# Values estimated by a neural network for possibly hypothetical materials

According to ML-r2SCAN+U, CrZnCaO₄ in P1̄ (remark: without LO-TO splitting) has a top optical phonon of 742 cm⁻¹.